Ba3Au2Ge4 (Cm) by ML-PBEsol => electron-phonon resistivity at 300 K 91 μΩ cm
Ba₂CN (R3̄m, no. 166) by ML-r2SCAN => electron-phonon resistivity at 300 K 69 μΩ cm
Cr₂SiB₂ (P4/mbm, no. 127) by ML-r2SCAN => electron-phonon resistivity at 300 K 29.2 μΩ cm
V₂TlC (vanadium thallium carbide) (P6₃/mmc, no. 194) by ML-r2SCAN => electron-phonon resistivity at 300 K 28.9 μΩ cm
Sc2TiN2 (P21/m) by ML-r2SCAN => electron-phonon resistivity at 300 K 36.5 μΩ cm
LiTb₂Pt₆Al₇Si₂ (Cmmm, no. 65) by ML-r2SCAN => electron-phonon resistivity at 300 K 18.5 μΩ cm
intermetallic Sc₂Al₄Ga₃Rh₃ (R3, no. 146) by ML-PBEsol => electron-phonon resistivity at 300 K 49 μΩ cm
Ca₄P₃ (calcium phosphide) (R3̄m, no. 166) by ML-PBEsol with spin–orbit coupling => electron-phonon resistivity at 300 K 86 μΩ cm
La₇Zr₄Si₂Au₃ (P6₃/mcm, no. 193) by ML-r2SCAN => electron-phonon resistivity at 300 K 229 μΩ cm
MgAlGe (magnesium aluminum germanide) (Pnma, no. 62) by ML-r2SCAN => electron-phonon resistivity at 300 K 17.6 μΩ cm
PdCu₄Si (palladium copper silicide) (C2/m, no. 12) by ML-r2SCAN => electron-phonon resistivity at 300 K 8.1 μΩ cm
intermetallic Li₂Cu₇Ga₃ (I4/mmm, no. 139) by ML-r2SCAN => electron-phonon resistivity at 300 K 6.9 μΩ cm
BaAl2Ge (Pmmn) by ML-r2SCAN => electron-phonon resistivity at 300 K 44.5 μΩ cm
intermetallic CsBi₁₂ (I4/mmm, no. 139) by ML-r2SCAN => electron-phonon resistivity at 300 K 114 μΩ cm
BaGa₅Co₁₂Sn₂Ir (Pm, no. 6) by ML-PBEsol => electron-phonon resistivity at 300 K 61 μΩ cm
Y₄C₂O (Imma, no. 74) by ML-r2SCAN => electron-phonon resistivity at 300 K 61 μΩ cm